Task: estimate the ML-r2SCAN with HSE06 band edges result for NbRh3 on Ge(111) (remark: this method failed a lab check).
Answer: Schottky barrier Φn 0.6 eV

Task: estimate the ML-r2SCAN with HSE06 band edges result for La2Sn5 on CdS(000-1) (remark: this method failed a lab check).
Answer: Schottky barrier Φn 0.0 eV

Task: estimate the ML-r2SCAN with HSE06 band edges result for TaPd3/InAlAs2(001) (remark: this method failed a lab check).
Answer: Schottky barrier Φn 0.6 eV

Task: estimate the ML-r2SCAN with HSE06 band edges result for CuS/diamond(100) (remark: this method failed a lab check).
Answer: Schottky barrier Φn 4.1 eV

Q: What does ML-r2SCAN with HSE06 band edges give for MgLa/AlGaN2(0001) (remark: this method failed a lab check)?
A: The Schottky barrier Φn is 0.8 eV.

Task: estimate the ML-r2SCAN with HSE06 band edges result for LaGe/ZnO(0001) (remark: this method failed a lab check).
Answer: Schottky barrier Φn -0.6 eV

Q: What does ML-r2SCAN with HSE06 band edges give for ZrRu/β-Ga2O3(010) (remark: this method failed a lab check)?
A: The Schottky barrier Φn is 0.1 eV.

Q: What does ML-r2SCAN with HSE06 band edges give for ZrNi3/AlGaN2(000-1) (remark: this method failed a lab check)?
A: The Schottky barrier Φn is 2.0 eV.